Values estimated by a neural network for materials that may not exist (not first-principles results).

Sc4Rh2C (space group Fd-3m, No. 227), C vacancy (V_{C}) diffusion, path: the easiest; ML-r2SCAN on a learned potential's paths; migration barrier 2.74 eV
TlHg5Cl11 (space group C2/m, No. 12), migration of the Tl interstitial, ion charge: 1, path: the easiest; ML-HSE06 on a learned potential's paths; migration barrier 0.77 eV
LuSc3Ga4Sb2P6 (space group P321, No. 150), migration of the Ga interstitial, ion charge: 3, path: the easiest; ML-r2SCAN on a learned potential's paths; migration barrier 0.54 eV
Sr2BeHfS5 (space group Cmc21, No. 36), Be vacancy (V_{Be}) diffusion, ion charge: 1, path: the easiest; ML-HSE06 on a learned potential's paths; migration barrier 1.22 eV
ScGa4 (space group Im-3m), Ga migration by the interstitial mechanism, path: the easiest; ML-r2SCAN on a learned potential's paths; migration barrier 0.11 eV
Ta3Ni5Sb5 (space group C2, No. 5), Ta vacancy (V_{Ta}) diffusion, ion charge: 3, path: the easiest; ML-HSE06 on a learned potential's paths; migration barrier 2.83 eV
Pt5RhTe12 (space group C2/m, No. 12), Te vacancy (V_{Te}) diffusion, path: the easiest; ML-r2SCAN+rVV10 on a learned potential's paths; migration barrier 1.86 eV
Hf2Zr3Ge5 (space group Cmcm, No. 63), Zr vacancy (V_{Zr}) diffusion, path: the easiest; ML-r2SCAN on a learned potential's paths; migration barrier 2.24 eV